Estimates, from a fitted model

Columns: ML-estimated bulk modulus [GPa]; ML-estimated maximum zone-centre phonon frequency [cm⁻¹]; ML-estimated formation energy [eV/at.]; ML-estimated atomic volume [Å³ per atom]; ML-estimated Young modulus [gigapascals]
Zn₀.₇₄Fe₀.₁₈Sr₀.₀₂Ca₀.₀₆Ga₁.₉₉O₄ | 194, 760, -2.17, 10.58, 200
LiFeF₃ | 75, 560, -2.75, 10.74, 78
BaLi7C3S3N3O3 | 31.3, 1700, -1.37, 14.78, 47
CdFeIn₂S₅ | 57, 360, -0.70, 22.5, 58
Pm-3m Lu0.67Ba0.33B6 | 173, 1200, -0.45, 9.84, 320
R-3m Nb2Ge17 | 87, 270, -0.08, 18.56, 140
RbMn₃F₇ | 68, 510, -2.98, 14.54, 71
Na0.968Ca0.032B0.968Mg0.032Si2O6 | 83, 1300, -2.96, 11.15, 130